Estimates, from a fitted model

# ML-estimated band-gap energy [electronvolts]; ML-estimated T_m [kelvin]
LiZnFeO3 (space group P-1, no. 2) 2.13 1408
Be2RhNbO6 2.31 1853
Cd2P3Cl0.6O0.4 1.78 1110
CuIn0.86Al0.14S2 1.64 1337
KSiCu2S4 3.09 1117
SrCuGeS4 2.49 1141
Cs11Li3Zn6Ir2O17 1.60 1160
Zr6P2H15N3O 2.53 1019